# Surrogate-model predictions for real and hypothetical materials (not calculations)

ML-DFT-r2SCAN predicts that Mn2Pd5Ga (Pbam, orthorhombic) has a shear modulus of 61 GPa. ML-DFT-r2SCAN gives Er2NbGa4Si3 (P-4m2, tetragonal) a shear modulus of 42.6 GPa. ML-DFT-r2SCAN predicts that La15Se9N5O6 (P1, triclinic) has a shear modulus of 32.4 GPa. ML-r²SCAN+rVV10 gives Tl3Y2SbS6 (C2/m) a shear modulus of 25.0 GPa. ML-DFT-r2SCAN gives LiBa2Si3 (Imm2, orthorhombic) a shear modulus of 28.7 GPa. ML-DFT-r2SCAN predicts that Ba3Sc2Se8 (R-3m, rhombohedral) has a shear modulus of 13.6 GPa. ML-DFT-r2SCAN gives SnZrO2 (P-6, hexagonal) a shear modulus of 48.2 GPa. ML-DFT-r2SCAN gives Sc5N4Ni (P4/mmm, tetragonal) a shear modulus of 129 GPa. ML-DFT-r2SCAN predicts that MgTiCu7RuO14 (Cm, monoclinic) has a shear modulus of 59 GPa. ML-DFT-r2SCAN predicts that Ca3Be8Cu (R3m, rhombohedral) has a shear modulus of 43.2 GPa. ML-DFT-r2SCAN gives Co16Ni8Au3 (P-3m1, trigonal) a shear modulus of 78 GPa. ML-DFT-r2SCAN predicts that Ru2Rh3 (C2/m) has a shear modulus of 182 GPa. ML-DFT-r2SCAN gives La3Al9Ge2 (Immm, orthorhombic) a shear modulus of 40.7 GPa. ML-DFT-r2SCAN predicts that LaCa6Au4 (P-6m2, hexagonal) has a shear modulus of 12.8 GPa. ML-DFT-r2SCAN gives Ti3Be2NiPd (P4/mmm, tetragonal) a shear modulus of 67 GPa. ML-DFT-r2SCAN predicts that Ce3(PO4)4 (P3_221, trigonal) has a shear modulus of 39.0 GPa.